Learned estimates of DFT results for materials that may not exist (not calculations)

Gd6BiO12 (space group R-3), (0001) surface / ML-DFT (PBEsol) / surface energy γ: 0.8 J/m²
VS$_{2}$(0001) surface (space group P6$_{3}$/mmc) / ML-r2SCAN meta-GGA / surface energy γ: 0.1 J/m²
Pd$_{2}$PtY(112) surface (space group I4/mmm) / ML-r2SCAN meta-GGA / surface energy γ: 1.5 J/m²
ScMgGe(001) surface (space group Pnma) / ML-r2SCAN meta-GGA / surface energy γ: 1.1 J/m²
InNb$_{2}$MoO$_{6}$(013) surface (space group Amm2) / ML-DFT (PBEsol) / surface energy γ: 0.7 J/m²
AgAsSe$_{3}$(20-1) surface (space group C2) / ML-r2SCAN meta-GGA / surface energy γ: 0.2 J/m²
LaZr2Ga2 (space group I4/mmm), (105) surface / ML-r2SCAN+rVV10 / surface energy γ: 1.6 J/m²
Sc2HfSb (space group I-4), (001) surface / ML-DFT (PBEsol) / surface energy γ: 1.3 J/m²
TaRu$_{7}$(10-10) surface (space group P-6m2) / ML-r2SCAN meta-GGA / surface energy γ: 2.8 J/m²
La3CuAuSe7 (space group P63), (11-22) surface / ML-r2SCAN meta-GGA / surface energy γ: 0.5 J/m²
Li$_{2}$Sn$_{2}$Al$_{15}$(0001) surface (space group R-3m) / ML-r2SCAN meta-GGA / surface energy γ: 0.6 J/m²
CsHg$_{3}$Br$_{7}$(001) surface (space group C2/m) / ML-r2SCAN meta-GGA / surface energy γ: 0.1 J/m²
ScPt$_{6}$Sb(201) surface (space group P4/mmm) / ML-r2SCAN meta-GGA / surface energy γ: 1.5 J/m²
Co7Ir11Rh3 (space group C2), (111) surface / ML-r2SCAN meta-GGA / surface energy γ: 2.6 J/m²
NaMg$_{4}$As$_{3}$(001) surface (space group P4/mmm) / ML-r2SCAN meta-GGA / surface energy γ: 0.4 J/m²
Ba2GaSnS5 (space group Cmc21), (110) surface / ML-r2SCAN+rVV10 / surface energy γ: 0.5 J/m²